Throughout this document, values are a machine-learned model's estimates of what the named functional would produce, not calculations or measurements. Some random noise has been added.

For the pairing energy (isolated defects minus complex) for neutral defects for a complex of substitutional H on the O site and substitutional Fe on the Al site (H$_{\mathrm{O}}$–Fe$_{\mathrm{Al}}$) in θ-Al$_{2}$O$_{3}$ (C2/m, #12), the surrogate HSE06 value is about 0.82 eV.
In the surrogate r2SCAN description of the sodium interstitial at the interface between amorphous Si₀.₉Ge₀.₁O₂ and Si (001) (remark: an idealized interface; a learned potential made the glass), the dopant segregation energy is -4.35 eV.
The surrogate r2SCAN value of the segregation energy (best interface site versus semiconductor bulk, negative values favour pile-up) for one zinc atom in place of a host Ge atom at the interface of GdSi on Ge (110) (remark: an idealized interface) is about -1.0 eV.
For reference, the surrogate HSE06 E_b (neutral defects, energy released on pairing) for the Pt_i–S_i center in cadmium telluride (CdTe) is 2.0 eV.
Going by surrogate HSE06, the binding energy (positive if they attract) (between neutral defects) for Nb on Ge's site next to interstitial Ta in zinc-blende SiGe (F-43m, an ordered alloy) should be 1.8 eV.
For As on Ti's site next to P on O's site in rutile TiO2 (P42/mnm), surrogate HSE06 gives the binding energy for neutral pair from neutral constituents (energy cost of separating the pair) as 2.2 eV.
The surrogate HSE06 prediction for the sequential binding energy (energy with which the preformed neutral cluster holds one further neutral interstitial) of the vacancy-dopant cluster Mg2V in Ge after capturing a single niobium interstitial is 2.22 eV.
For a single fluorine interstitial at the interface of GdSi₂ on Si (110) (remark: an idealized interface), we find the surrogate r2SCAN dopant segregation energy to be -4.0 eV.
Q: What is the surrogate r2SCAN relaxed work of separation for the Cr (110)/FeB-structured TiB (210) boundary decorated with fluorine at an areal density of 2.6 nm^-2 (remark: not checked against measurements)? A: about 3.63 J/m^2.
